compound, symmetry, system, theory, remark, result
Tl3Cu2Bi5S11, Pnnm, -, ML-r²SCAN+rVV10, -, energy of formation -0.43 eV/atom
rhombohedral BiI3(0001)/cubic Rb2PtCl6(111) heterojunction, -, -, ML-r²SCAN+rVV10 with HSE06 band edges, -, valence offset (film less substrate) 0.87 eV
Sc9Mg3O2 (0001), P-3m1, -, ML-r²SCAN, -, work function 3.88 eV
Ga3AlN4, Pm, Si on Al's site, ML-r²SCAN with HSE06 band edges, further charges may be stable, transition level above valence band (+1/0) 3.73 eV
CdIn2SnP4 (100), I-4, -, ML-r²SCAN+rVV10, -, ionization energy 5.26 eV
Ca2AgScSe4, P2/m, -, ML-r²SCAN, -, hole mass 0.56 m_e
HfMo2 on ZnTe(001), -, -, ML-r²SCAN, -, interface energy 0.80 J/m²
Y2O3, Pbca, "neutral V_Y, Y-rich", ML-r²SCAN, -, defect formation energy 13.46 eV
Te47Ga27Sb26 glass, -, -, an ML model of a learned potential, -, density 5.55 g/cm³
CuNi2TeIr5S8, R3m, -, ML-r²SCAN, -, plasma frequency 1.35 eV
hexagonal WC(11-20) on a trigonal BaMg2Sb2(0001) substrate, -, -, ML-r²SCAN+rVV10, this method failed a lab check, work of separation 2.08 J/m²
Li(110) on Al2O3(0001) (corundum type), -, -, ML-r²SCAN+rVV10 with HSE06 band edges, -, electron barrier 2.67 eV
ordered Na3Sb0.5P0.5, P-6m2, -, ML-r²SCAN+rVV10, -, mean electron mass 0.129 m_e
Ti4Nb3Mo2 (023), P-1, -, ML-PBEsol, -, work function 4.58 eV
Y2HfMg (101), P4/nmm, -, an ML model of the study of adsorption in HSE06 (starting from r²SCAN's structures), -, adsorption energy of S by HSE06 -3.79 eV
TlLaO2, R-3m, -, "ML-r²SCAN, averaged at 300 K, over all directions", -, mean hole mass 0.71 mₑ